Crystal	Symmetry	System	Functional	Result
Li2PtH3	Immm	-	ML-r2SCAN	mass density 6.44 g/cm3
La2Zn3Ga4Al	P-4m2	-	ML-r2SCAN	estimated band gap including spin-orbit coupling 0.00 eV
Mo4Fe2As	Fd-3m	-	ML-r2SCAN	phonon free energy Fph(1000 K) -351 meV atom⁻¹
YFr3S3	R-3	-	ML-r2SCAN	max. phonon frequency 294 1/cm
Sr2K2PoSeF2	P4mm	-	ML-r2SCAN	maximum polar LO phonon wavenumber 329 1/cm
cubic aluminum nitride	F-43m	Si dopant on an Al site	ML-r²SCAN, against HSE06's band edges	min(ET − EV, EC − ET) for the deepest defect level 0.420 eV
Ca2Cu3In4Al	P-4m2	-	ML-r2SCAN	average sound velocity 2.16 km s⁻¹
SrPbS2	R-3m	-	ML-r²SCAN+rVV10 shifted to the HSE06 gap	refractive index at 589 nm 2.86
Ba3CaTh3I2F18	Pmma	-	ML-r²SCAN+rVV10 and r²SCAN	Fröhlich electron-phonon coupling parameter for holes 9.9
Pm-3m MgAu(100) deposited on Cmc2_1 Sr2Nb2O7(010)	-	-	ML-r²SCAN+rVV10	shortest nearest-neighbour distance across the interface 2.00 Å
Sc2V2Ge2C	I4/mmm	-	ML-r2SCAN	elastic stiffness C44 60.0 GPa
BiLa5S8	I-4	-	ML-r2SCAN	mass density 5.63 g/cm3